Task: estimate the ML-r²SCAN with HSE06 band edges result for aluminum incorporated on the zinc sublattice (Al<sub>Zn</sub>) in Ba<sub>2</sub>H<sub>6</sub>Zn [No. 164] (under the most favorable growth conditions for the defect) (remark: further charges may be stable).
Answer: formation energy (E<sub>F</sub> = E<sub>g</sub>/2) -0.15 eV

Q: What does ML-r²SCAN+rVV10 with HSE06 band edges give for nitrogen incorporated on the sulfur sublattice (N<sub>S</sub>) in S<sub>3</sub>SeSi<sub>2</sub> [No. 8] (under the most favorable growth conditions for the defect) (remark: further charges may be stable)?
A: The formation energy (E<sub>F</sub> = E<sub>g</sub>/2) is 2.29 eV.

Task: estimate the ML-r²SCAN with HSE06 band edges result for an yttrium vacancy defect (Vac<sub>Y</sub>) in InO<sub>18</sub>Se<sub>6</sub>Y<sub>3</sub> [No. 1] (under the most favorable growth conditions for the defect) (remark: further charges may be stable).
Answer: formation energy (E<sub>F</sub> = E<sub>g</sub>/2) 1.70 eV

Q: What does ML-r²SCAN with HSE06 band edges give for silicon incorporated on the aluminum sublattice (Si<sub>Al</sub>) in Al<sub>3</sub>Ge<sub>2</sub>O<sub>14</sub>SbSr<sub>3</sub> [No. 150] (under the most favorable growth conditions for the defect) (remark: further charges may be stable)?
A: The formation energy (E<sub>F</sub> = E<sub>g</sub>/2) is -0.30 eV.